Machine-learning estimates, not calculations

α-Pt2Si (100)/hexagonal ZnS (10-10) [4H polytype] by surrogate r²SCAN+rVV10 (remark: this method failed a lab check: work of separation) → work per unit area to separate the interface into two free surfaces 1.25 J/m^2
hexagonal VP (10-10)/cubic Nb3Al2C (100) by surrogate r²SCAN+rVV10 → work per unit area to separate the interface into two free surfaces 3.17 J/m^2
tetragonal CuInSe2 (110)/cubic Cu3NbSe4 (110) by surrogate r²SCAN+rVV10 → work per unit area to separate the interface into two free surfaces 0.69 J/m^2
ScN (001) covered by Cd (0001) by surrogate r²SCAN+rVV10 (remark: this method failed its lab check) → reversible work per unit area to separate the interface into two free surfaces 0.74 J/m^2
Pm-3m ThTe(110) on I4/mmm Pt2Si(100) by surrogate r²SCAN+rVV10 → work per unit area to separate the interface into two free surfaces 2.45 J/m^2
I41/amd Sn(110) on I-42d CuGaSe2(101) by surrogate r²SCAN+rVV10 (remark: this method failed a lab check: work of separation) → work per unit area to separate the interface into two free surfaces 0.68 J/m^2
L12 VIr3 (111)/tetragonal NbPd3 (112) by surrogate r²SCAN+rVV10 → work per unit area to separate the interface into two free surfaces 5.22 J/m^2
δ-Ni2Si (100)/SiO2 (110) [I-42d] by surrogate r²SCAN+rVV10 (remark: this method failed a lab check: work of separation) → work per unit area to separate the interface into two free surfaces 1.75 J/m^2